Estimates for ideal, clean interfaces

R-3c chromia(0001)/Pnma strontium carbonate (001) stack by estimated r2SCAN+rVV10 → work of separation per unit area 1.05 J m-2
F-43m GaP(100) on F-43m BP(110) by estimated r2SCAN+rVV10 → work of separation per unit area 1.59 J m-2